Machine-learning estimates, not calculations

LaPb₃(100)/TiW(100) [bcc (100)] stack
functional: estimated r2SCAN+rVV10
separation work: 2.4 J/m^2

Ti(0001)/PtCoO₂(112̄0) stack
functional: estimated r2SCAN+rVV10
separation work: 5.16 J/m^2

In₄Sn₃O₁₂(001)/BaMg₂Sb₂(0001) stack
functional: estimated r2SCAN+rVV10
separation work: 2 J/m^2

Ta₂Se₃(101̄)/Ti₆O(101̄0) stack
functional: estimated r2SCAN+rVV10
separation work: 2.1 J/m^2

PtSb(101̄0)/AgAlSe₂(110) stack
functional: estimated r2SCAN+rVV10
remark: this method failed a lab check: work of separation
separation work: 0.8 J/m^2

NiSb(101̄0)/BaO(100) stack
functional: estimated r2SCAN+rVV10
remark: this method failed a lab check: work of separation
separation work: 0.77 J/m^2

MoP(101̄0)/Zr₂Se(100) stack
functional: estimated r2SCAN+rVV10
separation work: 1.7 J/m^2

Hf₂Te(100)/AgAlSe₂(101) stack
functional: estimated r2SCAN+rVV10
remark: this method failed a lab check: work of separation
separation work: 1.22 J/m^2

Rb₂O(110)/CuBr(110) stack
functional: estimated r2SCAN+rVV10
separation work: 0.55 J/m^2

Ni₃C(112̄3)/Ru(101̄0) stack
functional: estimated r2SCAN+rVV10
separation work: 4.47 J/m^2

NiSi(011)/Ca₂SiO₄(100) stack
functional: estimated r2SCAN+rVV10
remark: this method failed a lab check: work of separation
separation work: 1.44 J/m^2

Zn(101̄0)/Nb₂O₅(001) stack
functional: estimated r2SCAN+rVV10
remark: this method failed a lab check: work of separation
separation work: 0.49 J/m^2